Surrogate-model predictions

At the surrogate r2SCAN+rVV10 level, cubic Laves phase LuIr2(111) deposited on rhombohedral nickel carbide (01-12) shows an ideal work of separation of 4.57 J/m².